Surrogate-model predictions

With estimated r2SCAN meta-GGA, we obtain for rhenium diffusing interstitially in SiGe (No. 216) (ordered zinc-blende, charge state +1) a migration barrier of 1.46 eV.

With estimated HSE06 hybrid DFT, we obtain for a copper interstitial complexed with a magnesium substitutional on lanthanum (Cu_i–Mg_La) in rhombohedral perovskite lanthanum aluminate a binding energy (positive if they attract) (between neutral defects) of 5.7 eV.

With ML-predicted HSE06 hybrid DFT, we obtain for a vacancy on the zinc sublattice complexed with a tellurium substitutional on oxygen (V_Zn–Te_O) in InGaZnO4 (IGZO) (No. 10) (an ordered alloy) a binding energy (positive if they attract) (Te_O(0) + v_Zn(0) → Te_O–v_Zn(0)) of 3.85 eV.

With ML-predicted HSE06 hybrid DFT, we obtain for a tellurium substitutional on oxygen complexed with a sodium substitutional on titanium (Te_O–Na_Ti) in anatase (titanium dioxide) (remark: shallow levels aren't counted) a transition level above valence band (+1/-1) of 2.03 eV.

Calculations on a chlorine interstitial complexed with a strontium substitutional on aluminum (Cl_i–Sr_Al) in alpha-alumina (No. 167) with ML-HSE06 hybrid DFT yield a binding energy (positive if they attract) (Fermi level at mid-gap) of 0.64 eV.

Calculations on germanium diffusing interstitially in Si3N4 (silicon nitride) (No. 176) (β-phase, charge state +4) with surrogate HSE06 hybrid DFT yield a migration barrier of 0.42 eV.

Calculations on As on Ge's site next to interstitial C in rutile GeO2 (P42/mnm) with ML-predicted HSE06 hybrid DFT yield a binding energy (positive if they attract) (As_Ge(+1) + C_i(+2) → As_Ge–C_i(+3)) of -0.23 eV.

With ML-predicted HSE06 hybrid DFT, we obtain for a hydrogen interstitial complexed with a carbon substitutional on oxygen (H_i–C_O) in HfSiO4 (hafnium silicate) (No. 141) (remark: shallow levels aren't counted) a transition level above valence band (+3/+1) of 2.34 eV.

With ML-predicted HSE06 hybrid DFT, we obtain for a lithium substitutional on hafnium complexed with a copper substitutional on hafnium (Li_Hf–Cu_Hf) in HfZrO4 (HZO) (No. 7) (an ordered alloy) a binding energy (positive if they attract) (Cu_Hf(-3) + Li_Hf(-3) → Cu_Hf–Li_Hf(-6)) of -0.95 eV.

Calculations on N on S's site next to Sc on W's site in 2H-WS2 (P63/mmc) with ML-predicted HSE06 hybrid DFT yield a binding energy (positive if they attract) (between neutral defects) of 0.6 eV.

Calculations on tellurium diffusing interstitially in ZnSe (zinc selenide) (No. 216) (zinc-blende, charge state 0) with ML-r2SCAN meta-GGA yield a migration barrier of 0.72 eV.

With ML-estimated HSE06 hybrid DFT, we obtain for N on O's site next to S on O's site in MgO (Fm-3m) a binding energy (positive if they attract) (between neutral defects) of 0.31 eV.

With estimated r2SCAN meta-GGA, we obtain for helium diffusing interstitially in Au (gold) (No. 225) (fcc) a migration barrier of 0.2 eV.

Calculations on F on N's site next to interstitial Ga in wurtzite GaN (P63mc) with ML-HSE06 hybrid DFT (remark: shallow levels aren't counted) yield a transition level above valence band (+1/0) of 3.02 eV.

Calculations on zirconium diffusing interstitially in Si2N2O (disilicon dinitride oxide) (No. 36) (orthorhombic, charge state +4) with ML-r2SCAN meta-GGA yield a migration barrier of 1.49 eV.

Calculations on C on O's site next to N on O's site in hexagonal La2O3 (P-3m1) with surrogate HSE06 hybrid DFT (remark: shallow levels aren't counted) yield a transition level above valence band (+5/+3) of 2.54 eV.

With ML-predicted HSE06 hybrid DFT, we obtain for Li on Al's site next to Se on As's site in zinc-blende AlAs (F-43m) (remark: shallow levels aren't counted) a transition level below conduction band (+1/0) of 2.04 eV.

Calculations on a nitrogen interstitial complexed with a lanthanum substitutional on calcium (N_i–La_Ca) in cubic calcium fluoride with ML-HSE06 hybrid DFT yield a binding energy (positive if they attract) (La_Ca(+1) + N_i(+1) → La_Ca–N_i(+2)) of -0.32 eV.

With ML-estimated HSE06 hybrid DFT, we obtain for a vacancy on the silicon sublattice complexed with a bismuth substitutional on carbon (V_Si–Bi_C) in 4H-silicon carbide (remark: shallow levels aren't counted) a transition level above valence band (-1/-3) of 2.67 eV.

With ML-predicted HSE06 hybrid DFT, we obtain for S on O's site next to Zr on Y's site in cubic Y2O3 (Ia-3) (remark: shallow levels aren't counted) a transition level above valence band (0/-1) of 5.18 eV.

With ML-predicted r2SCAN meta-GGA, we obtain for iron diffusing interstitially in ZnTe (zinc telluride) (No. 216) (zinc-blende, charge state +3) a migration barrier of 0.72 eV.

Calculations on a vacancy on the oxygen sublattice complexed with an arsenic substitutional on oxygen (V_O–As_O) in antiferrodistortive strontium titanate with surrogate HSE06 hybrid DFT (remark: shallow levels aren't counted) yield a transition level above valence band (+8/+7) of 0.39 eV.

With ML-estimated HSE06 hybrid DFT, we obtain for a beryllium interstitial complexed with arsenic on a lattice site (Be_i–As_Ge) in diamond-cubic germanium a binding energy (positive if they attract) (between neutral defects) of 0.42 eV.

Calculations on a lithium interstitial complexed with a carbon substitutional on hafnium (Li_i–C_Hf) in m-hafnium oxide with surrogate HSE06 hybrid DFT yield a binding energy (positive if they attract) (C_Hf(-2) + Li_i(+1) → C_Hf–Li_i(-1)) of 1.89 eV.

With ML-estimated HSE06 hybrid DFT, we obtain for a tellurium substitutional on oxygen complexed with a niobium substitutional on zirconium (Te_O–Nb_Zr) in baddeleyite (zirconia) (remark: shallow levels aren't counted) a transition level above valence band (+3/+1) of 1.68 eV.

With ML-predicted HSE06 hybrid DFT, we obtain for the silicon self-interstitial complexed with a fluorine interstitial (Si_i–F_i) in diamond cubic silicon a binding energy (positive if they attract) (F_i(-1) + Si_i(0) → F_i–Si_i(-1)) of 1.66 eV.

With surrogate HSE06 hybrid DFT, we obtain for Li on Be's site next to Zr on Be's site in wurtzite BeO (P63mc) (remark: shallow levels aren't counted) a transition level above valence band (+1/0) of 6.5 eV.

With ML-estimated HSE06 hybrid DFT, we obtain for the oxygen self-interstitial complexed with a fluorine interstitial (O_i–F_i) in c-indium oxide a binding energy (positive if they attract) (F_i(-1) + O_i(+1) → F_i–O_i(0)) of 0.73 eV.

With ML-HSE06 hybrid DFT, we obtain for Fe on Ga's site next to Sc on Ga's site in zinc-blende GaAs (F-43m) a binding energy (positive if they attract) (Fermi level at mid-gap) of 0.05 eV.

With estimated HSE06 hybrid DFT, we obtain for a scandium substitutional on gallium complexed with a cadmium substitutional on gallium (Sc_Ga–Cd_Ga) in 3C-gallium phosphide a binding energy (positive if they attract) (between neutral defects) of 0.03 eV.

Calculations on an iron interstitial complexed with a lithium substitutional on scandium (Fe_i–Li_Sc) in cubic scandium oxide with surrogate HSE06 hybrid DFT yield a binding energy (positive if they attract) (between neutral defects) of 6.42 eV.

Calculations on migration of the Br_O–V_O pair in ZrSiO4 (zirconium silicate) (No. 141) (zircon-type, charge state +1) with ML-estimated r2SCAN meta-GGA yield a migration barrier of 3.97 eV.